# Approximate values from a learned model

Task: estimate the ML-r2SCAN+U+rVV10 result for MgPbF6 [P2].
Answer: bulk modulus 42.9 GPa

Q: What does ML-DFT-r2SCAN give for NbPd2Bi [P4/mmm]?
A: The bulk modulus is 131 GPa.

Q: What does ML-DFT-r2SCAN give for MgAg2GeTeSe3 [Cm]?
A: The bulk modulus is 47.4 GPa.

Task: estimate the ML-DFT-r2SCAN result for Co20Y23 [P-3m1].
Answer: bulk modulus 66 GPa

Q: What does ML-DFT-r2SCAN give for MoW7Ca7RaO32 [P1]?
A: The bulk modulus is 72 GPa.

Q: What does ML-DFT-r2SCAN give for Au3AgZn2Al2Pa8 [P4/mmm]?
A: The bulk modulus is 107 GPa.

Task: estimate the ML-DFT-r2SCAN result for Ti4La4BaO15 [P3c1].
Answer: bulk modulus 152 GPa

Q: What does ML-DFT-r2SCAN give for GeSbIr2N2 [Cmcm]?
A: The bulk modulus is 198 GPa.